Estimates for ideal, clean interfaces

{"formula": "HoTl(111) on top of TiAl3(101)", "xc": "estimated r2SCAN+rVV10", "work of interfacial separation [J m-2]": 2.6}
{"formula": "LuRh2(111) on top of BeSe(110)", "xc": "estimated r2SCAN+rVV10", "remark": "this method failed a lab check: work of separation", "work of interfacial separation [J m-2]": 1.59}
{"formula": "V5Si3(101) on top of Sc2Te3(001)", "xc": "estimated r2SCAN+rVV10", "remark": "this method failed a lab check: work of separation", "work of interfacial separation [J m-2]": 1.77}
{"formula": "HfTe2(0001) on top of Hf2Ge(101)", "xc": "estimated r2SCAN+rVV10", "work of interfacial separation [J m-2]": 1}
{"formula": "P-6m2 LiPd(10-11) on Pnma NiSi(001)", "xc": "estimated r2SCAN+rVV10", "work of interfacial separation [J m-2]": 2.85}
{"formula": "RbAgO(101) on top of Al6Ge5(10-11)", "xc": "estimated r2SCAN+rVV10", "work of interfacial separation [J m-2]": 0.81}
{"formula": "P63/mmc Nb2AlC(0001) on R-3m SrZrN2(10-14)", "xc": "estimated r2SCAN+rVV10", "remark": "this method failed a lab check: work of separation", "work of interfacial separation [J m-2]": 1.85}
{"formula": "Ag(111) on top of Pd7Se4(100)", "xc": "estimated r2SCAN+rVV10", "work of interfacial separation [J m-2]": 1.88}
{"formula": "Lu(10-10) on top of MgGeN2(010)", "xc": "estimated r2SCAN+rVV10", "remark": "this method failed a lab check: work of separation", "work of interfacial separation [J m-2]": 3.02}
{"formula": "P21/m MoTe2(001) on C2/c ZnSiO3(110)", "xc": "estimated r2SCAN+rVV10", "remark": "this method failed a lab check: work of separation", "work of interfacial separation [J m-2]": 0.35}
{"formula": "SrO(100) on top of Sr2Si(001)", "xc": "estimated r2SCAN+rVV10", "work of interfacial separation [J m-2]": 0.61}
{"formula": "FeCo(110) on top of YPt2(110)", "xc": "estimated r2SCAN+rVV10", "work of interfacial separation [J m-2]": 3.38}